Estimated by a model fitted to DFT

At the ML-estimated r²SCAN+rVV10 level, an α-Pt2Si(112)/monoclinic Pt3Si(10-1) junction shows a work of separation of 3.02 J/m².

At the ML-estimated r²SCAN+rVV10 level, a hexagonal Ti(10-11)/α-CdP2(100) junction (remark: this method failed a lab check: work of separation) shows a work of separation of 2.54 J/m².

According to ML-estimated r²SCAN+rVV10, an orthorhombic BiVO4(010)/orthorhombic MgGeN2(100) junction has a work of separation of 1.32 J/m².

According to ML-estimated r²SCAN+rVV10, a rhombohedral KYS2(0001)/tetragonal CdZnTe2(100) [zincblende (110)] junction has a work of separation of 0.22 J/m².

At the ML-estimated r²SCAN+rVV10 level, P21/m V2O5(001) on Cmcm CaSO4(001) shows a work of separation of 0.2 J/m².

According to ML-estimated r²SCAN+rVV10, Pm-3n Nb3Sn(111) on C2/m In2Si2O7(110) (remark: this method failed a lab check: work of separation) has a work of separation of 2.31 J/m².

According to ML-estimated r²SCAN+rVV10, a bcc K(100)/orthorhombic TlAgTe(100) junction (remark: this method failed a lab check: work of separation) has a work of separation of 0.79 J/m².

According to ML-estimated r²SCAN+rVV10, an orthorhombic Ru2Si(010)/orthorhombic RbO(011) junction (remark: this method failed a lab check: work of separation) has a work of separation of 0.55 J/m².

According to ML-estimated r²SCAN+rVV10, a CsCl-type ThTe(111)/orthorhombic Cu3Sn(100) junction has a work of separation of 2.24 J/m².

At the ML-estimated r²SCAN+rVV10 level, Pt3Sn(111) deposited on V-terminated V3Si(001) (remark: this method has passed no lab check, and failed one on pairs that react) shows a work of separation of 4.1 J/m².

According to ML-estimated r²SCAN+rVV10, Fm-3m InTe(100) on Pm-3m LiTl(100) has a work of separation of 1.03 J/m².

According to ML-estimated r²SCAN+rVV10, a cubic ScB12(110)/cuprite Cu2O(110) junction (remark: this method failed a lab check: work of separation) has a work of separation of 2.57 J/m².